Surrogate-model predictions

crystal & space group & system & theory & remark & result \\
\hline
monoclinic HfO2 & P21/c & Sn on Hf's site next to interstitial H & ML-predicted HSE06 & shallow levels aren't counted & (-/3-) thermodynamic transition level below the conduction band edge 0.88 eV \\
4H-SiC & - & Ti incorporated on the Si sublattice next to Se incorporated on the Si sublattice & surrogate HSE06 & shallow levels aren't counted & (2+/+) thermodynamic transition level above the valence band edge 1.78 eV \\